Te₂PdPtO₇ (C2/m)
functional: ML-r²SCAN+rVV10
∂Eg/∂p: -12 meV/GPa

CaTa₆O₁₁ (Cc)
functional: ML-r²SCAN+U
∂Eg/∂p: -1 meV/GPa

strontium indate (SrIn₂O₄) (Fddd)
functional: ML-r²SCAN+rVV10
∂Eg/∂p: 30 meV/GPa

C₉H₁₀AgClN₆O₄ (P-1)
functional: ML-r²SCAN+rVV10
∂Eg/∂p: -75 meV/GPa

CuWO4 (P21/c)
functional: ML-DFT (r2SCAN)
∂Eg/∂p: -20 meV/GPa

C₁₀H₁₀I₄MnSb₂ (C2/c)
functional: ML-r²SCAN+rVV10
∂Eg/∂p: -109 meV/GPa

GeIrTe (P2₁/c)
functional: ML-DFT (r2SCAN)
∂Eg/∂p: 18 meV/GPa

Ag8GaAl7O16 (P-1)
functional: ML-DFT (r2SCAN)
∂Eg/∂p: 18 meV/GPa

K₂NaGaAs₂ (Ibam)
functional: ML-r²SCAN+rVV10
∂Eg/∂p: 144 meV/GPa

Li₂Si₂AgGe₄Mo₃O₁₈ (C2/c)
functional: ML-r²SCAN+U
∂Eg/∂p: 13 meV/GPa

TaCuAsO6 (R3)
functional: ML-DFT (r2SCAN)
∂Eg/∂p: -7 meV/GPa

LaY3In4O12 (Pm)
functional: ML-DFT (r2SCAN)
∂Eg/∂p: 43 meV/GPa